crystal & symmetry & system & theory & remark & transition level above valence band (0/-1) [eV] \\
\hline
Bi6WO12 & R-3 & H at an interstitial site & ML-DD-RSH-CAM & further charges may be stable & 3.56 \\
In2TeSe2 & Immm & Fe on In's site & ML-HSE06 & further charges may be stable & 0.50 \\
YGa7N8 & Cm & interstitial N & ML-r2SCAN with HSE06 band edges & further charges may be stable & 2.27 \\
H14C11O3 & P321 & H antisite on the C site & ML-DD-RSH-CAM & further charges may be stable & 3.78 \\
MgO & Fm-3m & Ni on Mg's site & ML-DD-RSH-CAM & further charges may be stable & 6.94 \\
MgAl2O4 & Pnma & N-on-O substitution & ML-r2SCAN with HSE06 band edges & further charges may be stable & 2.06 \\
Na2HgGeS4 & Pmn21 & Al on Ge's site & ML-r2SCAN+rVV10 with HSE06 band edges & further charges may be stable & 0.78 \\
CaC2O4 & Pmna & H at an interstitial site & ML-HSE06 & further charges may be stable & 4.10 \\
SmGaO3 & Pnma & Al on Ga's site & ML-r2SCAN with HSE06 band edges & further charges may be stable; 4f levels left out & 5.80 \\
CaAl2O(BO3)2 & R-3c & Be-on-B substitution & ML-r2SCAN with HSE06 band edges & further charges may be stable & 2.09 \\
ThCl4 & I41/amd & Ta on Th's site & ML-DD-RSH-CAM & further charges may be stable & 4.20 \\
ZnGa2Se4 & I-4 & Sc-on-Zn substitution & ML-HSE06 & further charges may be stable & 2.62 \\
CaAgF4 & I41/a & Cl on Ag's site & ML-DD-RSH-CAM & further charges may be stable & 4.62 \\
Na5Al3F14 & P4/mnc & F monovacancy & ML-HSE06 & further charges may be stable & 8.17 \\
K2ZrSi3O9 & P63/m & Al-on-Si substitution & ML-r2SCAN with HSE06 band edges & further charges may be stable & 1.80 \\
Cu2CdSiTe4 & I-42m & N-on-Te substitution & ML-r2SCAN+rVV10 with HSE06 band edges & further charges may be stable & 0.03 \\
Ag2HgGeTe2S2 & C2 & Zn-on-Hg substitution & ML-r2SCAN+rVV10 with HSE06 band edges & further charges may be stable & 1.09 \\
ZnAlON & Pmc21 & Li-on-Zn substitution & ML-HSE06 & further charges may be stable & 1.04 \\
Rb2As3 & Fmmm & As antisite on the Rb site & ML-r2SCAN with HSE06 band edges & further charges may be stable & 0.88 \\
SiS2 & I-42d & F-on-S substitution & ML-HSE06 & further charges may be stable & 2.94 \\
Na3NbO4 & I-43m & Nb antisite on the Na site & ML-HSE06 & further charges may be stable & 4.67 \\
GaVO4 & Cmcm & Mg-on-Ga substitution & ML-r2SCAN with HSE06 band edges & further charges may be stable & 0.78 \\
CaGa2As2 & R-3m & H at an interstitial site & ML-HSE06 & further charges may be stable & 0.00 \\
GeS & Pnma & Li on Ge's site & ML-r2SCAN+rVV10 with HSE06 band edges & further charges may be stable & 0.06 \\